Surrogate-model predictions

Calculations on amorphous Ni77Mo11N12 with ML-r2SCAN (remark: a learned potential made the glass) yield a formation energy E_f of 0.1 eV atom⁻¹.
With ML-r2SCAN+rVV10, we obtain for amorphous 70.4Ta2O5-26.1SiO2-3.5Y2O3 (mol%) (remark: a learned potential made the glass) a formation energy E_f of -3.0 eV atom⁻¹.